Compound & Symmetry & Method & Surface energy per unit area [J/m2] \\
\hline
BeAu$_{2}$O$_{4}$ (001) surface & Fddd, #70 & ML-r²SCAN & 0.83 \\